Values estimated by a neural network (not first-principles results):

According to ML-DFT (r2SCAN), amorphous Ta-Te-O (cation ratio Ta:Te = 60:40) (remark: a learned potential made the glass) has an ε(0) of 20.6. At the ML-DFT (r2SCAN) level, amorphous nickel-boron-oxygen-hydrogen (30 at.% Ni, 38 at.% B, 8 at.% O and 24 at.% H, ρ = 1.671 g/cm³) (remark: a learned potential made the glass) shows an ε(0) of 9.8. At the ML-DFT (r2SCAN) level, amorphous Ge/In-doped WO3 (11 cation % Ge and 5 cation % In) (remark: a learned potential made the glass) shows an ε(0) of 10.6. At the ML-DFT (r2SCAN) level, amorphous Al-Na-O (cation ratio Al:Na = 67:33) (remark: a learned potential made the glass) shows an ε(0) of 7.5. According to ML-DFT (r2SCAN), amorphous Si-Al-B-O (cation ratio Si:Al:B = 67:22:11) (remark: a learned potential made the glass) has an ε(0) of 4.27. According to ML-DFT (r2SCAN), amorphous Al-doped PbO (9 cation % Al) (remark: a learned potential made the glass) has an ε(0) of 18.6. At the ML-DFT (r2SCAN) level, amorphous magnesium-arsenic-selenium-sulfur (29 at.% Mg, 25 at.% As, 18 at.% Se and 28 at.% S) (remark: a learned potential made the glass) shows an ε(0) of 11.1. At the ML-DFT (r2SCAN) level, amorphous Si64Pd30La6 oxide (remark: a learned potential made the glass) shows an ε(0) of 6.86. At the ML-DFT (r2SCAN) level, amorphous Ta-Sr-O (cation ratio Ta:Sr = 62:38) (remark: a learned potential made the glass) shows an ε(0) of 15.0. At the ML-DFT (r2SCAN) level, amorphous Zr27.2Al10.1O48.9N13.8 (remark: a learned potential made the glass) shows an ε(0) of 22.2. At the ML-DFT (r2SCAN) level, amorphous La-Hf-Si-Zr-O (cation ratio La:Hf:Si:Zr = 38:32:27:3) (remark: a learned potential made the glass) shows an ε(0) of 16.6. At the ML-DFT (r2SCAN) level, amorphous Ge31Si29Te40 (remark: a learned potential made the glass) shows an ε(0) of 18.3.